Machine-learning estimates, not calculations

Crystal	Functional	Remark	Result
P21/c Sr2B2O5(001) on R3m RbIO3(11-20)	ML-r2SCAN+rVV10	-	work of interfacial separation 0.62 J/m^2
PtCoO2(01-12)/TmTl(111)	ML-r2SCAN+rVV10	-	work of interfacial separation 3.2 J/m^2
copper germanium telluride (010)/tin(100)	ML-r2SCAN+rVV10	-	work of interfacial separation 0.56 J/m^2
Hf(0001) on TiSi2(001) (C49 structure)	ML-r2SCAN+rVV10	this method has passed no lab check, and failed one on pairs that react	work of separation (WoS) 4.07 J/m^2
P63/mmc Os(10-10) on I4/m Nb5Se4(100)	ML-r2SCAN+rVV10	-	work of interfacial separation 2.52 J/m^2
FeNi(001)/titanium monosilicide (210)	ML-r2SCAN+rVV10	-	work of interfacial separation 4.19 J/m^2
Fm-3m SrTe(100) on I41/a SrWO4(001)	ML-r2SCAN+rVV10	-	work of interfacial separation 0.49 J/m^2
SrMg2As2(0001)/Pb2OClF(111)	ML-r2SCAN+rVV10	-	work of interfacial separation 0.94 J/m^2
molybdenum phosphide (10-10)/platinum diselenide (0001)	ML-r2SCAN+rVV10	-	work of interfacial separation 0.63 J/m^2
osmium(0001) deposited on Nb-terminated 211 MAX-type Nb2AlC(0001)	ML-r2SCAN+rVV10	this method has passed no lab check, and failed one on pairs that react	work of separation (WoS) 6.02 J/m^2
R-3 ZnGeO3(0001) on F-43m ZnTe(111)B	ML-r2SCAN+rVV10	-	work of interfacial separation 0.79 J/m^2
iridium oxide (100)/strontium cyanamide (01-12)	ML-r2SCAN+rVV10	this method failed a lab check: work of separation	work of interfacial separation 1.26 J/m^2
Cu6Sn5(110)/Hf3AlN(001)	ML-r2SCAN+rVV10	-	work of interfacial separation 2.66 J/m^2
F-43m AlP(111)A on P63/mmc GaS(0001)	ML-r2SCAN+rVV10	-	work of interfacial separation 0.27 J/m^2
cobalt monosilicide (110)/trimolybdenum silicide (110)	ML-r2SCAN+rVV10	-	work of interfacial separation 4.76 J/m^2
nickel antimonide (0001)/lanthanum hexaboride (111)	ML-r2SCAN+rVV10	-	work of interfacial separation 2.64 J/m^2